Surrogate-model predictions

TiAl3-type NbGa₃(112) on top of hexagonal Ti₂GaC(0001) was studied in ML-predicted r²SCAN+rVV10, where its work of separation equals 4 J m-2.